All values below are estimates from a machine-learned model of what the named method would give, not calculations or measurements. Some random noise has been added.

The short answer is that the ML-estimated HSE06 binding energy (cost of moving the two defects far apart, all species neutral) for Ti on a host lattice site directly beside Mn substituting for Ge in Ge (Fd-3m) is about 1.6 eV.
This section concerns the 1NN complex of the S_i defect with Cr occupying one Ge site in germanium, whose defect binding energy (pair and separate parts all uncharged, positive means bound) in ML-estimated HSE06 is about 1.3 eV.
Q: What is the ML-estimated HSE06 pair binding energy (energy of the isolated neutral defects minus that of the neutral pair) for SiGe containing the C-on-Si substitution and one Al atom in place of a host Ge atom as nearest neighbours? A: about 0.8 eV.
Density functional theory with ML-estimated HSE06 puts the binding energy for the F_i defect and Pd substituting for Si on neighbouring sites in SiGe, ordered as zinc blende (the real alloy is random) (remark: all defects neutral) at 1.1 eV.
Property: binding energy (drop in energy from two distant neutral defects to one neutral pair); system: a single Y atom replacing Ge and the Hf interstitial in adjacent positions in the germanium lattice; ML-estimated HSE06 value: 2.4 eV.
For the neutral-pair binding energy (positive when the pair is more stable than its separate neutral parts) of Cu at an interstitial site adjacent to the Br-on-Si substitution in SiGe, ordered as zinc blende (the real alloy is random), ML-estimated HSE06 yields 1.19 eV.
The ML-estimated HSE06 data give the incremental binding energy (separate cluster and interstitial minus the combined complex, all neutral) for N at an interstitial site added to a complex of one vacancy and three Be on adjoining lattice sites in Si (Fd-3m) as about 3.9 eV.
For a pair of adjacent defects in silicon comprising a single Zr atom replacing Si and substitutional Nb, the binding energy (separated minus paired, all defects neutral) at the ML-estimated HSE06 level of theory is 2.4 eV.
The capture energy (drop in energy on adding one neutral interstitial to the neutral cluster) for germanium containing the Nb_i defect attached to the vacancy-centred Ga4V cluster, according to ML-estimated HSE06, is 2.20 eV.
ML-estimated HSE06 puts the pair dissociation energy (energy needed to split the neutral pair into isolated neutral defects) for the Na interstitial as a nearest neighbour of Ba occupying one Ge site in SiGe (F-43m) at 2.1 eV.
According to ML-estimated HSE06, the interstitial-to-cluster binding energy for a vacancy decorated with four Be on adjacent substitutional sites in silicon with interstitial Nb attached (remark: all defects neutral) equals 2.1 eV.
ML-estimated HSE06 puts the pair stabilization energy (energy saved by combining two neutral defects into a neutral complex) for germanium containing the As-on-Ge substitution and Hf on the Ge sublattice as nearest neighbours at about 1.1 eV.
Estimated binding energy (separated minus paired, all defects neutral) for the nearest-neighbour pair of a substitutional H atom and one Hf atom in an interstitial position in Si (Fd-3m) (ML-estimated HSE06): about 2.9 eV.
